These calculated values have been blurred a little, so none is exact

approximate HSE gives Ge on Al's site next to Si on Al's site in wurtzite AlN (space group P63mc) a binding energy (positive if they attract) (Fermi level at the conduction band's bottom) of 0.88 eV.

approximate HSE predicts that a nearest-neighbor Na_Zn–F_O pair in wurtzite zinc oxide (space group P6_3mc, #186) (remark: a level of Na_Zn may be missing) has a binding energy (positive if they attract) (Fermi level at the valence band's top) of 1.15 eV.

approximate HSE predicts that a nearest-neighbor S_N–S_N pair in BN (boron nitride) (space group F-43m, #216) has a binding energy (positive if they attract) (S_N(+1) + S_N(+1) → S_N–S_N(+2)) of -0.82 eV.

approximate HSE predicts that a nearest-neighbor Ta_Zr–Sc_Zr pair in m-zirconia has a binding energy (positive if they attract) (Fermi level at mid-gap) of 0.49 eV.